Estimates from a network trained on simulations for possibly hypothetical materials (not calculations):

TaPd5Zn4 (P4/mmm), (112) surface / ML-r2SCAN / work function Φ: 4.54 eV
Si5Se6 (C2/m), (110) surface / ML-r2SCAN+rVV10 / work function Φ: 4.80 eV
ZnSnSb2 (I-42d), (110) surface / ML-PBEsol / work function Φ: 4.53 eV
Ir₃Al (Pm-3n), (3 1 0) face / ML-PBEsol / work function Φ: 5.04 eV